crystal, theory, remark, result
a-Al0.42Sr0.3Si0.17Ti0.11O1.49, ML-r2SCAN meta-GGA, a learned potential made the glass, estimated energy gap including band tails 3.66 eV
a-Al0.33Si0.28La0.26Ta0.13O1.77, ML-r2SCAN meta-GGA, a learned potential made the glass, estimated energy gap including band tails 4.24 eV
a-Si0.52Al0.41Sc0.07O1.76, ML-HSE06 hybrid DFT, a learned potential made the glass, estimated energy gap including band tails 5.66 eV
amorphous silicon lanthanum oxynitride (Si0.78La0.22O1.282N0.405), ML-r2SCAN meta-GGA, a learned potential made the glass, estimated energy gap including band tails 3.47 eV
amorphous Se53Al30Mg17 oxynitride with 8% N, ML-r2SCAN meta-GGA, a learned potential made the glass, estimated energy gap including band tails 3.09 eV
a-Y0.6Al0.22Ti0.1Si0.08O1.59, ML-r2SCAN meta-GGA, a learned potential made the glass, estimated energy gap including band tails 3.64 eV
amorphous As84Mg12Y4 oxide, ML-r2SCAN meta-GGA, a learned potential made the glass, estimated energy gap including band tails 3.25 eV
a-Se0.66Tl0.21As0.13, ML-r2SCAN+D3, a learned potential made the glass, estimated band gap excluding tail states 1.34 eV
a-Se0.79Sb0.16Ga0.05, ML-r2SCAN+D3, a learned potential made the glass, estimated band gap excluding tail states 1.11 eV
amorphous Mg55Se45 oxide, ML-r2SCAN meta-GGA, a learned potential made the glass, estimated energy gap including band tails 3.39 eV
amorphous As31Sb14S55, ML-r2SCAN+D3, a learned potential made the glass, estimated band gap excluding tail states 1.92 eV
a-Si0.58Mg0.32Al0.1O1.63, ML-r2SCAN meta-GGA, a learned potential made the glass, estimated energy gap including band tails 4.36 eV
amorphous As62B25Y13 oxide, ML-HSE06 hybrid DFT, a learned potential made the glass, estimated energy gap including band tails 4.79 eV
a-Si0.68Y0.19Al0.13O1.84, ML-HSE06 hybrid DFT, a learned potential made the glass, estimated energy gap including band tails 5.88 eV
a-Se0.66Sb0.21As0.13, ML-HSE06 hybrid DFT, a learned potential made the glass, estimated band gap excluding tail states 1.74 eV
amorphous S32Sb29Se32Te7, ML-r2SCAN+D3, a learned potential made the glass, estimated band gap excluding tail states 1.24 eV